Rough figures, taken from calculations and perturbed at random

With approximate HSE06, we obtain for barium at a hafnium site next to lanthanum substituting for hafnium in monoclinic HfO2 (remark: the host may rearrange around Ba_Hf–La_Hf(0); the host may rearrange around Ba_Hf(0)) a charge-neutral pair binding energy of -0.15 eV.